compound & space group & system & method & remark & result \\
\hline
Ca1 Na2 O12 Si5 & #13 & - & ML-r²SCAN & - & electron effective mass m* 0.50 mₑ \\
amorphous Si80Y15K5 oxynitride with 16% N & - & - & ML-r²SCAN+rVV10 & a learned potential made the glass & mass density (ρ) 2.88 g cm⁻³ \\
Ge7 Ru1 S7 Se2 Si7 & #160 & - & ML-r²SCAN+rVV10 & - & m$_h$ 0.77 mₑ \\
amorphous Si66Al30Y4 oxynitride with 40% N & - & - & ML-r²SCAN & a learned potential made the glass & estimated band gap including tail states 3.52 eV \\
TaCN3 & Pnma & (201) surface, from the bulk band edges & ML-r²SCAN & - & ionization potential 6.42 eV \\
Pd-Nb-In compound Pd$_2$NbIn & #123 & - & ML-r²SCAN & - & shear modulus 58 GPa \\
CdGa4Sb4Se & R3m & Mn on Ga's site & ML-r²SCAN+rVV10 with HSE06 band edges & further charges may be stable & (+1/0) CTL above the VBM 0.01 eV \\
YGeTaO6 & P42nm & - & ML-HSE & - & estimated energy gap 4.31 eV \\
rubidium cesium thallium bromide RbCs$_2$TlBr$_4$ & #10 & - & ML-r²SCAN+rVV10 & - & m$_h$ 3.4 mₑ \\
In$_{0.4375}$Ga$_{0.5625}$P/GaSb, pseudomorphic on GaAs(110) & - & - & ML-HSE06 + spin-orbit coupling & this method failed a lab check & band offset VBM(first layer) − VBM(second layer) -1.59 eV \\
B2 Nb1 O13 P4 & #4 & - & ML-r²SCAN, quasi-harmonic to first order & - & mean linear thermal expansion coefficient at 300 K from r2SCAN 6.9 ppm/K \\
praseodymium zirconium selenide Pr$_2$ZrSe$_5$ & #62 & V$_{\mathrm{Pr}}$ defect, under the most favorable growth conditions for the defect & ML-r²SCAN+rVV10 with HSE06 band edges & further charges may be stable & formation energy with the Fermi level at midgap 1.43 eV \\
nickel metasilicate & #148 & - & ML-r²SCAN+U and HSE06 & - & electronic contribution to the dielectric constant 3.65 \\
La1 Li2 O2 Pu1 Se2 & #99 & - & ML-r²SCAN & - & shear modulus 36.8 GPa \\
Ge1 Mg1 O4 Zn1 & #1 & - & ML-r²SCAN+U & without LO-TO splitting & highest phonon wavenumber at q = 0 (without LO–TO splitting) 782 cm-1 \\
C2/m As2Te3(001) on P-3m1 La2O2Se(0001) & - & - & ML-r²SCAN+rVV10 with HSE06 band edges & - & band offset VBM(film) − VBM(substrate) 0.38 eV \\
Ge22H20F6O10Mg & P-1 & - & ML-r²SCAN+rVV10 & - & m$_h$ 3.9 mₑ \\
cubic Cs(100)/cubic Ca$_2$Nb$_2$O$_7$(110) & - & - & ML-r²SCAN+rVV10 with HSE06 band edges & this method failed a lab check & φ$_{Bn}$ 0.14 eV \\
AgYGeSe4 & P21 & - & ML-r²SCAN and r²SCAN+rVV10 & - & low-frequency dielectric constant 12.5 \\
film of InPt on Al$_2$O$_3$ & - & - & ML-r²SCAN & a learned potential made the glass & unrelaxed W$_{sep}$ 0.82 J/m^2 \\
Pd-Pt-Zn compound PdPtZn & #107 & - & ML-r²SCAN & - & E$_f$ -0.45 eV atom⁻¹ \\
amorphous La65Y19Sc16 oxide & - & - & ML-r²SCAN & a learned potential made the glass & static dielectric constant 24.1 \\
Zr4Ti8TeC6S2 & Cmcm & - & ML-r²SCAN, quasi-harmonic to first order & - & mean linear thermal expansion coefficient at 300 K from r2SCAN 7.2 ppm/K \\
Nb4CrMg3 & P63mc & - & ML-r²SCAN & - & shear modulus 38.8 GPa \\
La-W compound La$_2$W$_3$ & #26 & - & ML-r²SCAN & - & shear modulus 32.6 GPa \\
rubidium gold chloride Rb$_2$AuCl$_3$ & #62 & - & ML-r²SCAN and r²SCAN+rVV10 & - & low-frequency dielectric constant 5.89 \\
As1 Rb3 S2 Se2 & #62 & (111) face & ML-r²SCAN & - & specific surface energy 0.21 J/m^2 \\
metallic rhodium & - & dilute In dopant & ML-r²SCAN & - & impurity solution energy relative to its pure element -0.41 eV \\
In$_{0.8125}$Ga$_{0.1875}$As/Zn$_{0.4375}$Mg$_{0.5625}$Se, pseudomorphic on InP(001) & - & - & ML-HSE06 + spin-orbit coupling & this method failed a lab check & band offset VBM(first layer) − VBM(second layer) 1.42 eV \\
NaC12F23 & P-1 & - & ML-rev-vdW-DF2 & - & E$_f$ -1.27 eV atom⁻¹ \\
Ti-ended Ti$_5$Si$_3$(0001) covered by Zn(0001) & - & - & ML-r²SCAN+rVV10 & this method failed a lab check & interface separation energy 2.69 J/m^2 \\
anatase-type TiO$_2$(101) covered by K(110) & - & - & ML-r²SCAN+rVV10 & this method failed a lab check & interface separation energy 1.01 J/m^2 \\